README: all listed values are machine-learned estimates of what the stated method would give and should not be cited as calculations or measurements. Some random noise has been added.

System: Be substituting for Si at the interface of TiC on Si(111) (remark: an idealized interface); functional: estimated r2SCAN; segregation energy (best interface site versus semiconductor bulk, negative values favour pile-up): about -1.6 eV.
As for the Ru interstitial at the plane of contact between amorphous Al2O3 and Si(001) (remark: an idealized interface; a learned potential made the glass), the interfacial segregation energy with estimated r2SCAN comes out at -0.2 eV.
At the estimated r2SCAN level, the minimum segregation energy (interface minus semiconductor interior, at the most favourable site) for the Sc2Sb (relaxed from COD 8100587)/SiGe(001) heterointerface hosting a substitutional Te atom (remark: an idealized interface) is -3.2 eV.
The estimated r2SCAN functional places the relaxed work of separation (impurity left on the energetically preferred surface) for Rh(111) on β-gallia-type Ga2O3(100) with 5.7 atoms/nm² of B where the two meet (remark: not checked against measurements) at 1.1 J/m2.
If you need the cluster binding energy (isolated neutral vacancy and dopants minus the neutral cluster) for the dopant-decorated vacancy C4V in Si (Fd-3m), estimated HSE06 gives 2.7 eV.
Estimated r2SCAN relaxed adhesion energy (work per area to split the interface, minimized over which surface keeps the impurity) for a film of Rh(111) on Hf-ended orthorhombic perovskite-type SrHfO3(101) with 9.0e14 atoms/cm² of S at the interface (remark: not checked against measurements): 0.1 J/m2.
Using estimated HSE06, we find that the complex binding energy (sum of the two neutral formation energies minus that of the neutral pair) for Ni substituting for W next to Li at an interstitial site in bulk 2H-WSe2 is 1.65 eV.
Q: What is the estimated HSE06 binding energy (separated minus paired, all defects neutral) for one N atom in place of a host As atom as a nearest neighbour of Be on the Ga sublattice in In0.5Ga0.5As, with In and Ga in alternate (001) planes (the real alloy is mostly random)? A: 0.20 eV.
Based on estimated r2SCAN+rVV10, the work of separation after relaxation for Sc(0001) on W2C(111) (ζ-Fe2N structure) with B at 12.2 atoms per nm² between them (remark: this method has passed no lab check, and failed one on pairs that react) is estimated at 3.5 J/m².
Entry for interstitial Cr and the In-on-Si substitution side by side in Si (remark: all defects neutral): estimated HSE06 defect-pair binding energy = about 1.5 eV.
For NiAl(110)/TaN(110) (rock salt structure) with 8.6e14 atoms/cm² of O between film and substrate (remark: not checked against measurements), the relaxed work of separation expected from estimated r2SCAN is 0.0 J/m2.
